Estimates from a network trained on simulations for known or invented materials:

ML-r2SCAN+rVV10 run on La4BiSbSe2 (P2/m) finished: reflectivity at 650 nm = 27 %